Within ML-r2SCAN+rVV10, amorphous Sb20Ge2In7Se71 (remark: a learned potential made the glass) is found to have a formation energy per atom of -0.2 eV per atom. LiNbMnAl (F-43m, no. 216) was studied in ML-r2SCAN, where its modulus of elasticity in shear equals 71 GPa. Within ML-r2SCAN, Cu2HgSiO4 (Pmn21, no. 31) is found to have a r2SCAN electronic dielectric constant of 6.4. Within ML-r2SCAN, MnFeInS4 (P4122) is found to have a modulus of elasticity in shear of 28 GPa. The N_O defect in WTe7O24 (R-3, no. 148) (in the growth that favours it most) was studied in ML-r2SCAN with HSE06 band edges (remark: further charges may be stable), where its energy of defect formation with the Fermi level at the gap centre equals 4.4 eV. a crystalline TaZrC2 gate electrode on amorphous ZrO2 was studied in ML-r2SCAN (remark: a learned potential made the glass), where its work of separation W_sep without relaxation equals 2.1 J/m². Within ML-r2SCAN, CaPb(PO4)2 (C2/m, no. 12) is found to have an effective mass of a hole (m*h) of 2.3 m_e. Within ML-r2SCAN, the (110) surface of CuHg2AlS4 (I-4) is found to have a surface energy σ of 0.5 J/m². Within ML-RPBE, the (0 1 0) facet of Sr2ZnSiS5 (Cc, no. 9) is found to have a ΔE_C (RPBE) of 4.5 eV. Within ML-r2SCAN+rVV10, the (0001) surface of CaZn4S5 (P3m1) (from the bulk band edges) is found to have a valence band maximum below the vacuum level of 5.4 eV. Within ML-r2SCAN+rVV10 with HSE06 band edges, the Sn_In defect in Sr3InSe4Br (I4/mcm, no. 140) (remark: further charges may be stable) is found to have an E(+1/0) - E_VBM of 2.2 eV. Within ML-r2SCAN, Na3CuCl4 (Pmn21, no. 31) is found to have a modulus of elasticity in shear of 7 GPa. Within ML-r2SCAN, the (1 0 1) facet of titania (Pnma, no. 62) is found to have a surface energy σ of 0.7 J/m². The (1 1 -2) facet of KRbCu4BiSbSe8 (Cm, no. 8) was studied in ML-r2SCAN, where its surface energy σ equals 0.2 J/m². Within ML-r2SCAN+rVV10, amorphous Nb52Si48 oxide (remark: a learned potential made the glass) is found to have a dens. of 3.2 g/cm^3. Within an ML model of a dielectric-dependent hybrid + SOC, KxNa1−xNbO3 (x = 0.5)/LaxY1−xScO3 (x = 0.5), (001) orientation, at the in-plane lattice constant of SrZr0.25Ti0.75O3 (remark: this method failed a lab check) is found to have a CBO (second layer relative to the first layer) of 3.3 eV.